Calculated results with some random noise added

compound, space group, system, method, remark, result
Si₂N₂O, Cmc2₁, C dopant on a N site paired with a N vacancy defect, approximate HSE06 hybrid DFT, C_N–v_N(+1) can rearrange into a lower defect; C_N–v_N can rearrange into a lower defect, (2+/+) level relative to the valence band maximum 0.68 eV
4H-SiC, -, Si vacancy defect, approximate HSE06 hybrid DFT, v_Si(+1) can rearrange into a lower defect; v_Si can rearrange into a lower defect; at or just beyond a band edge in HSE06, (+/0) level relative to the valence band maximum -0.05 eV